Crystal  Space group  Method  Result
TlMgAsO4  C2/c  ML-r2SCAN+U  volume 15.9 Å³ per atom
ZnIn2P2Te  Imm2  ML-r2SCAN+rVV10  c_v at 298 K 0.283 J/g·K
ZnS0.375Te0.625/GaAs0.75Sb0.25 on Hg0.0625Cd0.9375S(001)  -  ML-HSE06 with spin–orbit coupling  predicted band gap of ZnS0.375Te0.625 1.83 eV
Sc6HfAl  P4/mmm  ML-r²SCAN  small-sphere absorption in water over the 400–700 nm range 21.1 μm²/μm³
TlPbCO3F  P-6m2, #187  ML-r²SCAN  predicted bandgap volume deformation potential α_V 0.21 eV
Li3Cd2PtO6  C2/m  ML-r²SCAN  mass density 6.90 g/cm^3
AgCrBr4  Imma  ML-HSE  predicted minimum direct band gap 2.10 eV
cerium scandium vanadium telluride CeSc4V6Te10  R-3m, #166  ML-r²SCAN  cohesive energy including spin-orbit coupling 4.23 eV per atom
intermetallic Pd2FeCo2  Immm, #71  ML-r²SCAN  Debye temperature (Θ_D) 352 K
ordered Ba0.5Ca0.5TiGeO5  P21, #4  ML-r²SCAN  valence band DOS mass 7.0 m_e
HfRuAg2Ge4  P4mm  ML-r²SCAN  lowest plasmon excitation energy 16.7 eV
actinium rhodium hydride AcRhH6  R-3m, #166  ML-r2SCAN shifted to the HSE06 gap  birefringence in the long-wavelength limit 0.0235